rhombohedral Sb2Te3 (0001)/GaSiTe (0001) (R-3m) interface; ML-r²SCAN+rVV10 (remark: this method failed a lab check); work of separation 0.26 J/m²